# Values estimated by a neural network for materials that may not exist

* copper containing dissolved tellurium at 850 kelvin: ML-r2SCAN grain-boundary segregation free energy ΔG_seg -0.92 eV